These calculated values have been blurred a little, so none is exact

Interstitial N atoms with charge -3 in hafnon, HfSiO4 was studied in approximate r2SCAN, where its migration enthalpy (along [0 1 0]) equals 2.18 eV.
Diffusing Mn interstitials in the +2 charge state in Al2O3 (θ-phase, unpaired electrons: 5) was studied in approximate r2SCAN, where its migration barrier (along [0 1 0]) equals 0.93 eV.
Within approximate r2SCAN, vacancy-assisted Fe on Sc sites (with V_Sc), q = -3 in Sc2O3 (space group Ia-3) (bixbyite, unpaired electrons: 5) is found to have a migration barrier (in all three dimensions) of 2.75 eV.
Within approximate r2SCAN, C hopping via vacancies in MgO (space group Fm-3m) (rock-salt, on O's site, paired with a vacancy of O, charge -2) is found to have a kinetic barrier to long-range diffusion (in all three dimensions) of 4.67 eV.